Estimates, from a fitted model

# ML-estimated forbidden gap [electron volts]
Pb1.6Sn0.4AuI7 | 1.33
Cd0.62Ca0.38O | 3.23
Fe0.8Mg0.2AsSe | 0.51
Cs2SeCl5.82F0.18 | 2.85
Lu0.74Tb0.26PSe4 | 1.82
GeSb | 0.63
BaTl2GeS4 | 2.55
Cd3In6S9Se4Tl2 | 2.16
Ga0.1Fe0.9PPbO5 | 2.42
BaYbNbCuO6 | 2.60
Cs3Sb1.98Bi0.02Br9 | 2.50
La0.98Cr0.95Mo0.05O3 | 2.65
RbEr2InS7 | 2.41
Cs2ZnSnS4 | 3.14
P21/c TaNa2AgS4 | 2.67
Pr2HfO5 | 4.55
Na3VO4 | 3.67
K2Er2B2TeO10 | 4.07
GaP0.2Sb0.8 | 0.87
Mn3FeSb2O9 | 2.24
Pnma DySeI | 2.77
KNa2(OH)3 | 5.26
AgYH4 | 2.34
LiTl2VS4 | 1.79
K3Sb0.85Bi0.15S4 | 2.54
SrYAg0.95Cu0.05S3 | 2.66
Zn0.74Ca0.26O | 3.55
C2/m Lu2Ge2Te7 | 0.53
Rb9Nb3Ge2S16 | 2.40
In0.98Ag1.75B0.02Sb5.75Se11 | 0.96
K2C1.96N0.04O4 | 3.94
R-3 Ag0.9Li0.1BiTa2Se6 | 0.65